Output of a DFT surrogate for materials that may not exist (not simulated directly):

With ML-r2SCAN+rVV10, we obtain for Fm-3m NaF(100) on P-4m2 CdZnTe2(100) [zincblende (110)] (remark: this method failed a lab check) a work of separation of 0.16 J/m².

With ML-r2SCAN+rVV10, we obtain for tantalum nitride (11-20) [P-62m] on top of hexagonal cadmium sulfide (10-10) (remark: this method failed a lab check) a work of separation of 0.54 J/m².

Calculations on monoclinic hafnium oxide (10-1) on top of cubic Mo<sub>3</sub>Ga (110), coincidence cell 2 with ML-r2SCAN+rVV10 (remark: this method failed a lab check) yield a work of separation of 2.60 J/m².

With ML-r2SCAN+rVV10, we obtain for cubic lanthanum monoselenide (100) on top of tetragonal Nb<sub>4</sub>N<sub>5</sub> (001) (remark: this method failed a lab check) a work of separation of 1.34 J/m².

Calculations on rock-salt sodium hydride (100) on top of hexagonal molybdenum ditelluride (0001) with ML-r2SCAN+rVV10 (remark: this method failed a lab check) yield a work of separation of 0.26 J/m².

Calculations on cubic zirconia (110) on top of cubic rubidium hexachloroplumbate (110) with ML-r2SCAN+rVV10 (remark: this method failed a lab check) yield a work of separation of 0.51 J/m².

Calculations on orthorhombic SrGd<sub>2</sub>O<sub>4</sub> (001) on top of tetragonal Ba<sub>2</sub>TiSi<sub>2</sub>O<sub>8</sub> (100), coincidence cell 2 with ML-r2SCAN+rVV10 (remark: this method failed a lab check) yield a work of separation of 1.15 J/m².

With ML-r2SCAN+rVV10, we obtain for cubic scandium monoselenide (100) on top of pyroxene-type BiGaO<sub>3</sub> (001) (remark: this method failed a lab check) a work of separation of 1.43 J/m².

With ML-r2SCAN+rVV10, we obtain for 4H silicon carbide (11-20) on top of orthorhombic RuGa<sub>2</sub> (111) (remark: this method failed a lab check) a work of separation of 2.59 J/m².

With ML-r2SCAN+rVV10, we obtain for trigonal BaMg<sub>2</sub>Sb<sub>2</sub> (0001) on top of cubic calcium telluride (100) (remark: this method failed a lab check) a work of separation of 0.66 J/m².

Calculations on cubic barium fluoride (111) on top of cubic lithium telluride (111) with ML-r2SCAN+rVV10 (remark: this method failed a lab check) yield a work of separation of 0.55 J/m².

Calculations on cubic hafnium carbide (100) on top of cubic trimolybdenum silicide (100), coincidence cell 2 with ML-r2SCAN+rVV10 (remark: this method failed a lab check) yield a work of separation of 3.02 J/m².